Estimates for ideal, clean interfaces

When a Sn(110) [I41/amd]/Y2C(0001) [R-3m] stack is calculated with estimated r2SCAN+rVV10, the work per unit area to separate the interface into two free surfaces is 2.39 J/m^2.